{"compound": "V₂Ni₃Ge₆F₂₄", "space_group": "Pnma, #62", "method": "ML-r²SCAN+U shifted to the HSE06 gap", "estimated absorption onset energy minus bandgap [eV]": 0.207}
{"compound": "K2PtTeO6", "space_group": "C2/m", "method": "ML-r²SCAN shifted to the HSE06 gap", "estimated absorption onset energy minus bandgap [eV]": 0.250}
{"compound": "CuAuAl₂Te₄", "space_group": "I4̄, #82", "method": "ML-r²SCAN+rVV10 shifted to the HSE06 gap", "estimated absorption onset energy minus bandgap [eV]": 0.074}
{"compound": "Na₂LaBiS₄", "space_group": "P2/m, #10", "method": "ML-r²SCAN shifted to the HSE06 gap + spin-orbit coupling", "estimated absorption onset energy minus bandgap [eV]": 0.313}
{"compound": "RbCuS₄", "space_group": "P2₁2₁2₁, #19", "method": "ML-r²SCAN+rVV10 shifted to the HSE06 gap", "estimated absorption onset energy minus bandgap [eV]": 0.086}
{"compound": "SrAg₂SiS₄", "space_group": "I222, #23", "method": "ML-r²SCAN shifted to the HSE06 gap", "estimated absorption onset energy minus bandgap [eV]": 1.381}
{"compound": "Ra₂FeO₃F", "space_group": "I4mm, #107", "method": "ML-r²SCAN shifted to the HSE06 gap", "estimated absorption onset energy minus bandgap [eV]": 0.157}
{"compound": "NH₄Al(CO₃)(OH)₂", "space_group": "Pnma, #62", "method": "ML-r²SCAN+rVV10 shifted to the HSE06 gap", "estimated absorption onset energy minus bandgap [eV]": 0.822}
{"compound": "CaAtF", "space_group": "P4/nmm, #129", "method": "ML-r²SCAN shifted to the HSE06 gap + spin-orbit coupling", "estimated absorption onset energy minus bandgap [eV]": 0.060}
{"compound": "SnTeO₄F₂", "space_group": "P2/c, #13", "method": "ML-r²SCAN+rVV10 shifted to the HSE06 gap", "estimated absorption onset energy minus bandgap [eV]": 0.446}
{"compound": "K₂Hg₂IrO₆", "space_group": "C2/m, #12", "method": "ML-r²SCAN shifted to the HSE06 gap", "estimated absorption onset energy minus bandgap [eV]": 0.095}
{"compound": "H₂₃C₂₀N₂O₅", "space_group": "P1̄, #2", "method": "ML-r²SCAN+rVV10 shifted to the HSE06 gap", "estimated absorption onset energy minus bandgap [eV]": 0.069}
{"compound": "SrSnTeS", "space_group": "Pmm2, #25", "method": "ML-r²SCAN+rVV10 shifted to the HSE06 gap", "estimated absorption onset energy minus bandgap [eV]": 0.097}
{"compound": "Ti₂BaMnO₆", "space_group": "P2₁/c, #14", "method": "ML-r²SCAN+U shifted to the HSE06 gap", "estimated absorption onset energy minus bandgap [eV]": 0.140}
{"compound": "CaAg₂Sn₂Cl₈", "space_group": "Pnn2, #34", "method": "ML-r²SCAN+rVV10 shifted to the HSE06 gap", "estimated absorption onset energy minus bandgap [eV]": 0.130}
{"compound": "MnC₁₀S₂N₈F₈", "space_group": "P1̄, #2", "method": "ML-r²SCAN+rVV10 shifted to the HSE06 gap", "estimated absorption onset energy minus bandgap [eV]": 0.080}
{"compound": "double perovskite Ca₂MnWO₆", "method": "ML-r²SCAN+U shifted to the HSE06 gap", "estimated absorption onset energy minus bandgap [eV]": 0.135}
{"compound": "Ag₂SrHgF₆", "space_group": "R3, #146", "method": "ML-r²SCAN shifted to the HSE06 gap", "estimated absorption onset energy minus bandgap [eV]": 0.588}
{"compound": "Cs₂MoO₄", "space_group": "Pnma, #62", "method": "ML-r²SCAN shifted to the HSE06 gap", "estimated absorption onset energy minus bandgap [eV]": 0.049}
{"compound": "CsSr₂NbO₅", "space_group": "Immm, #71", "method": "ML-r²SCAN shifted to the HSE06 gap", "estimated absorption onset energy minus bandgap [eV]": 0.286}
{"compound": "Os₈H₆O₅Zn", "space_group": "Pca2₁, #29", "method": "ML-r²SCAN+rVV10 shifted to the HSE06 gap", "estimated absorption onset energy minus bandgap [eV]": 0.307}
{"compound": "BiIrO₃", "space_group": "C222₁, #20", "method": "ML-r²SCAN+U shifted to the HSE06 gap", "estimated absorption onset energy minus bandgap [eV]": 0.236}
{"compound": "MgCaScO₄", "space_group": "C2/c, #15", "method": "ML-r²SCAN+U shifted to the HSE06 gap", "estimated absorption onset energy minus bandgap [eV]": 0.120}
{"compound": "Al₄Nb₂O₁₁", "space_group": "P1̄, #2", "method": "ML-r²SCAN shifted to the HSE06 gap", "estimated absorption onset energy minus bandgap [eV]": 0.156}
{"compound": "Ca₂Ni₃Se₅", "space_group": "Immm, #71", "method": "ML-r²SCAN shifted to the HSE06 gap", "estimated absorption onset energy minus bandgap [eV]": 0.413}
{"compound": "Na3PdGa3O8", "space_group": "R-3m", "method": "ML-r²SCAN shifted to the HSE06 gap", "estimated absorption onset energy minus bandgap [eV]": 0.575}
{"compound": "SrIn₂P₂", "space_group": "R3̄m, #166", "method": "ML-r²SCAN+rVV10 shifted to the HSE06 gap", "estimated absorption onset energy minus bandgap [eV]": 0.173}
{"compound": "RbKReH₉", "space_group": "Pnma, #62", "method": "ML-r²SCAN shifted to the HSE06 gap", "estimated absorption onset energy minus bandgap [eV]": 0.090}
{"compound": "FrNpAgH3Br3", "space_group": "P-1", "method": "ML-r²SCAN+rVV10 shifted to the HSE06 gap", "estimated absorption onset energy minus bandgap [eV]": 0.097}
{"compound": "MgGa₂Te₃O", "space_group": "P1, #1", "method": "ML-r²SCAN+rVV10 shifted to the HSE06 gap", "estimated absorption onset energy minus bandgap [eV]": 0.198}
{"compound": "Mg₂TaNbAlCrO₁₀", "space_group": "C2/c, #15", "method": "ML-r²SCAN+U shifted to the HSE06 gap", "estimated absorption onset energy minus bandgap [eV]": 0.167}
{"compound": "Ba₃Zr₂MoO₉", "space_group": "C2/m, #12", "method": "ML-r²SCAN+U shifted to the HSE06 gap", "estimated absorption onset energy minus bandgap [eV]": 1.969}